Surrogate-model predictions

surrogate r2SCAN+rVV10 gives a 3C-Ag(100)/hexagonal MgB2(10-11) stack a work per unit area to separate the interface into two free surfaces of 1.98 J/m^2.

surrogate r2SCAN+rVV10 predicts that a tetragonal Ta2Si(112)/body-centered cubic Nb(110) stack has a work per unit area to separate the interface into two free surfaces of 4.44 J/m^2.

surrogate r2SCAN+rVV10 predicts that a Fe2P-type Pd2Si(10-10)/monoclinic Ni5Ge3(100) stack has a work per unit area to separate the interface into two free surfaces of 3.45 J/m^2.

surrogate r2SCAN+rVV10 gives a hexagonal YSi2(11-20)/hexagonal GaS(0001) stack (remark: this method failed a lab check: work of separation) a work per unit area to separate the interface into two free surfaces of 0.34 J/m^2.

surrogate r2SCAN+rVV10 predicts that a cubic GeTe(100)/hexagonal SrCuAs(10-10) stack has a work per unit area to separate the interface into two free surfaces of 0.98 J/m^2.

surrogate r2SCAN+rVV10 predicts that a β-Co(110)/wolframite-type ZnWO4(010) stack (remark: this method failed a lab check: work of separation) has a work per unit area to separate the interface into two free surfaces of 1.25 J/m^2.

surrogate r2SCAN+rVV10 predicts that MgCO3(10−14) with a Zn(0001) overlayer (remark: this method failed a lab check: a work of adhesion's change between two substrates) has a reversible work per unit area to separate the interface into two free surfaces of 0.34 J/m^2.

surrogate r2SCAN+rVV10 predicts that P63mc AlN(11-20) on Pnma Ca2Sn(001) has a work per unit area to separate the interface into two free surfaces of 1.25 J/m^2.